crystal  space group  case  functional  surface energy σ [J/m2]
Sc2VGa  P4/mmm  (110) surface  ML-r2SCAN meta-GGA  1.5
terbium cobalt germanide (TbCoGe2)  Immm, orthorhombic  (103) surface  ML-r2SCAN meta-GGA  1.3
ZrPd6Au2 intermetallic  P42/mnm, tetragonal  (111) surface  ML-r2SCAN meta-GGA  1.7
GdLa2O4I  P4/mmm, tetragonal  (001) surface  ML-r2SCAN meta-GGA  0.2
nickel rhodium selenide (Ni3RhSe6)  R3, rhombohedral  (01-12) surface  ML-r2SCAN+rVV10  0.7
nickel indium germanide (Ni4InGe)  Pnma, orthorhombic  (012) surface  ML-r2SCAN meta-GGA  1.5
Pd2Tl intermetallic  P-3m1, trigonal  (01-11) surface  ML-r2SCAN+rVV10  1.1
rubidium yttrium lutetium oxide (Rb2YLuO4)  P2/m, monoclinic  (10-1) surface  ML-r2SCAN+rVV10  0.7
Ta2Ni3Sb3  Pmmm  (001) surface  ML-r2SCAN meta-GGA  0.1
hafnium scandium boride (Hf2Sc3B5)  Cmcm, orthorhombic  (111) surface  ML-r2SCAN meta-GGA  2.1
barium zirconium titanium nitride (Ba7ZrTi8N16)  P4mm, tetragonal  (001) surface  ML-r2SCAN meta-GGA  0.4
Ir2Mo intermetallic  I4/mmm, tetragonal  (001) surface  ML-r2SCAN+rVV10  3.4
lithium calcium manganese nitride (LiCa2MnN2)  P42/mnm, tetragonal  (001) surface  ML-r2SCAN meta-GGA  1.0
YTi2V2Co4Si9  I-4m2, tetragonal  (101) surface  ML-r2SCAN meta-GGA  2.0
strontium palladium gallium antimonide (SrPd2GaSb)  P4/nmm, tetragonal  (001) surface  ML-r2SCAN meta-GGA  1.0
thallium thorium sulfide (Tl2ThS3)  C2/m, monoclinic  (001) surface  ML-r2SCAN+rVV10  0.3
Y14AlZnMo9Os3  Pc, monoclinic  (001) surface  ML-r2SCAN meta-GGA  1.1
La2RuGa intermetallic  P21/m, monoclinic  (001) surface  ML-r2SCAN meta-GGA  0.7
SrTe2F10  C2/c, monoclinic  (20-1) surface  ML-r2SCAN+rVV10  0.3
chromium selenide (Cr2Se9)  C2/c, monoclinic  (111) surface  ML-r2SCAN meta-GGA  0.1
LaCu2RhSn2 intermetallic  P63/mmc, hexagonal  (10-11) surface  ML-r2SCAN meta-GGA  1.1
Fe4Ir  I4/m  (100) surface  ML-r2SCAN meta-GGA  2.6
Ca3MoO6  R3  (11-20) surface  ML-r2SCAN meta-GGA  1.1
chromium telluride (CrTe3)  P21/c, monoclinic  (001) surface  ML-r2SCAN+rVV10  0.2